# Machine-learning estimates for possibly hypothetical materials (not calculations)

[ML-r2SCAN+U] monoclinic MnCu2GeO5 (C2/m, monoclinic), at 300 kelvin: median lifetime (heat carriers) = 11 ps
[ML-r2SCAN+rVV10] La3Hg2As7S3 (Pnma), at 300 K: median lifetime (heat carriers) = 13 ps